Machine-learning estimates, not calculations

When a BiInO3(100) (Pna21)/RbHoO2(10-11) (R-3m) junction is calculated with ML-r²SCAN+rVV10, the work of separation is 1.06 J m-2.

We ran ML-r²SCAN+rVV10 on P63/mmc Zr2InN(10-10) on I4/mmm Ba2HfS4(001) (remark: this method failed a lab check: work of separation) and found that its work of separation is 0.96 J m-2.

When a WS2(0001) (P63/mmc)/Rb2Se(111) (Fm-3m) junction is calculated with ML-r²SCAN+rVV10, the work of separation is 0.25 J m-2.

We ran ML-r²SCAN+rVV10 on a NdGa2(0001) (P6/mmm)/Pd(110) (Fm-3m) junction and found that its work of separation is 4.27 J m-2.